an ML model of a dielectric-dependent hybrid+SOC predicts that the Ag0.5K0.5TaO3–LaSc0.5Ga0.5O3 heterointerface on SrTiO3(001) (remark: this method failed a lab check) has a valence band offset (first layer relative to the second layer) of 0.35 eV.